ML estimates for materials that may not exist.

| Compound | Theory | Remark | Static dielectric constant |
|---|---|---|---|
| amorphous Pb0.81Al0.13P0.06O1.155 | ML-r2SCAN meta-GGA | a learned potential made the glass | 17.9 |
| amorphous Bi2O3/Ga2O3-doped WO3 (16.6 mol% Bi2O3 and 6.1 mol% Ga2O3) | ML-r2SCAN meta-GGA | a learned potential made the glass | 13.3 |
| amorphous Ni72Mg28 oxynitride with 32% N | ML-r2SCAN meta-GGA | a learned potential made the glass | 13.5 |
| amorphous BaO-B2O3-SiO2 (32.3 mol% SiO2 and 19.8 mol% B2O3, balance BaO) | ML-r2SCAN meta-GGA | a learned potential made the glass | 9.3 |
| amorphous SiO2-B2O3-P2O5 (22.5 mol% B2O3 and 2.5 mol% P2O5, balance SiO2) | ML-r2SCAN meta-GGA | a learned potential made the glass | 3.67 |
| amorphous In53Sn37Mg10 oxide | ML-r2SCAN meta-GGA | a learned potential made the glass | 15.3 |
| amorphous Al2O3/SnO2-doped ZnO (17.6 mol% Al2O3 and 4.7 mol% SnO2) | ML-r2SCAN meta-GGA | a learned potential made the glass | 11.1 |
| amorphous Mg0.9La0.1O1.05 | ML-r2SCAN meta-GGA | a learned potential made the glass | 12.2 |
| amorphous Hf50Al33Ta17 oxide | ML-r2SCAN meta-GGA | a learned potential made the glass | 15.8 |
| amorphous BaO-Nb2O5-Ta2O5 (26.5 mol% Nb2O5 and 6 mol% Ta2O5, balance BaO) | ML-r2SCAN meta-GGA | a learned potential made the glass | 14.6 |
| amorphous Ba37H7Se25Te31 | ML-r2SCAN meta-GGA | a learned potential made the glass | 16.9 |
| amorphous Sb87Mg13 oxide | ML-r2SCAN meta-GGA | a learned potential made the glass | 14.2 |